About these data: all values are estimated by a machine-learned model of the named method and are neither calculated nor measured. Some random noise has been added.

The work of adhesion (energy per area to part the interface into relaxed surfaces, leaving the impurity where the energy is lower) obtained with surrogate r2SCAN+rVV10 for Cu(001) deposited over O at a dose of 5.0e14 cm^-2 on TiO2-ended cubic perovskite-type BaTiO3(001) (remark: this method failed a lab check: a work of adhesion's change between two substrates) is 1.23 J/m2.
Surrogate r2SCAN puts the work of separation (relaxed, with the impurity staying on whichever surface gives the lower energy) for the interface between Ta(110) and In2O3(110) (bixbyite structure) containing a sheet density of 1.2e15 B atoms per cm² (remark: not checked against measurements) at 2.0 J/m2.
Modelling a film of CuAu(101) on C54-type TiSi2(111) with Mg at a coverage of 0.50 ML at the interface (remark: this method has passed no lab check, and failed one on pairs that react) with surrogate r2SCAN+rVV10, one finds that the work of adhesion (energy per area to part the interface into relaxed surfaces, leaving the impurity where the energy is lower) is 2.0 J/m2.
In the case of In(101) bonded to tetragonal zirconia-type ZrO2(101) with O at a dose of 2.6e14 cm^-2 in between (remark: not checked against measurements), the relaxed separation energy per unit area from surrogate r2SCAN is about 0.9 J/m2.
Note that the surrogate r2SCAN interfacial work of separation for rock salt-type MgO(110) covered first with H impurities at 4.7e14 cm⁻² and then with Pt(001) (remark: not checked against measurements) is about 1.5 J/m2.
Surrogate r2SCAN+rVV10 | the Bi(0001)/fluorite-type NiSi2(110) interface after the addition of 8.2e14 atoms/cm² of Ti (remark: this method has passed no lab check, and failed one on pairs that react) | film-substrate work of separation (including relaxation, with the impurity remaining on the surface where it is more stable) | 2.0 J/m2
